Formula & Space group & System & Functional & Remark & Result \\
\hline
In$_{2}$Ge$_{2}$S$_{3}$(11$\bar{2}$0) & No. 156 & from the bulk band edges & ML-HSE06 & - & E$_{vac}$ − E$_{VBM}$ 4.99 eV \\
TaMoRh$_{6}$ & No. 123 & - & ML-r2SCAN & - & K$_{0}$ 292 GPa \\
amorphous SiO2/HfO2 with an oxide layer of 75% Sm and 25% Ta & - & - & ML-r2SCAN & a learned potential made the glass; this method failed a lab check; the HfO2 is largely crystalline & ΔVt -0.357 V \\
Mo3Si on O-terminated diamond(001) & - & - & ML-r2SCAN & - & interfacial energy σ -1.48 J m-2 \\
InAsP (25% P)/InGaAs (31.25% In) interface, strained to InAs (001) & - & - & ML-HSE06 with spin–orbit coupling & this method failed a lab check & valence band step from In$_{0.3125}$Ga$_{0.6875}$As to InAs$_{0.75}$P$_{0.25}$ -0.30 eV \\
cubic Li$_{2}$S(111)/tetragonal CuInSe$_{2}$(101) junction & - & - & ML-r2SCAN+rVV10 with HSE06 band edges & - & valence band step from CuInSe$_{2}$ to Li$_{2}$S -0.82 eV \\
tetragonal SnO$_{2}$(100) covered by rock-salt NdS(100) & - & - & ML-r2SCAN+rVV10 & this method failed a lab check & ideal work of separation (W$_{sep}$) 2.29 J m-2 \\
In$_{18}$H$_{6}$Mn$_{3}$O$_{12}$ & No. 14 & - & ML-r2SCAN+rVV10 & - & formation enthalpy -0.97 eV/atom \\
a-SiBaBON (31.1 at.% Si, 2.1 at.% Ba, 1.7 at.% B, 61.1 at.% O and 3.9 at.% N) & - & - & ML-r2SCAN+rVV10 & a learned potential made the glass & formation energy relative to the pure elements -2.83 eV/atom \\
Rb$_{3}$La$_{2}$YS$_{6}$ & No. 12 & - & ML-r2SCAN+rVV10 and HSE06 & - & total (electronic + ionic) dielectric constant 11.4 \\
TlHgB5O10 & P21/c & (11-1) surface & ML-r2SCAN & - & E$_{vac}$ − E$_{VBM}$ 6.92 eV \\
amorphous aluminum germanium oxide (Al$_{0.63}$Ge$_{0.37}$O$_{1.685}$) & - & - & ML-r2SCAN+rVV10 & a learned potential made the glass & formation energy relative to the pure elements -2.60 eV/atom \\
ML α-In$_{2}$Se$_{3}$ (octahedral In down) on a ZrTe$_{2}$ electrode & - & - & ML-r2SCAN+rVV10 with HSE06 band edges & this method failed a lab check & n-type SBH -0.11 eV \\
Ti$_{2}$ZnNiSi$_{2}$(101) & No. 11 & - & ML-r2SCAN+rVV10 & - & workfunction 4.39 eV \\
Nd$_{4}$Y$_{2}$Pu$_{2}$Se$_{3}$O$_{14}$(001) & No. 113 & - & an ML model of the study of adsorption in HSE06 (starting from r2SCAN+rVV10's structures) & - & HSE06 ΔE$_{ads}$(H) -0.39 eV \\
ML h-BN on a Ta(110) electrode & - & - & ML-r2SCAN+rVV10 & - & work per unit area to rigidly separate the interface 0.32 J m-2 \\
CdY$_{2}$SiN$_{4}$(110) & No. 31 & - & ML-RPBE & - & ΔE_O (RPBE) 0.79 eV \\
Rb$_{2}$BeGeTe$_{4}$(1$\bar{2}$0) & No. 2 & - & ML-r2SCAN+rVV10 & - & surface energy γ 0.25 J m-2 \\
Ba$_{2}$Sr$_{4}$Ca$_{3}$ & No. 12 & neutral missing Ca atom, Ca-rich chemical potentials & ML-r2SCAN & - & defect formation energy 0.76 eV \\
RbBiGeSe$_{3}$ & No. 11 & neutral missing Rb atom, Rb-rich chemical potentials & ML-r2SCAN+rVV10 & - & defect formation energy 3.03 eV \\
SiPt5Zn4 & P4/mmm & - & ML-r2SCAN & - & elastic shear modulus 68 GPa \\
YCaI$_{5}$(001) & No. 12 & - & ML-r2SCAN & - & E$_{vac}$ − E$_{VBM}$ 6.89 eV \\
YAgSnSe$_{3}$ & No. 2 & single Sn ↔ Se site swap, charge: 0 & ML-r2SCAN+rVV10 & - & formation energy of a close antisite pair 3.46 eV \\
amorphous tantalum zirconium hafnium aluminum oxide (Ta$_{0.33}$Zr$_{0.26}$Hf$_{0.24}$Al$_{0.17}$O$_{2.08}$) & - & - & ML-r2SCAN+rVV10 & a learned potential made the glass & formation energy relative to the pure elements -3.38 eV/atom \\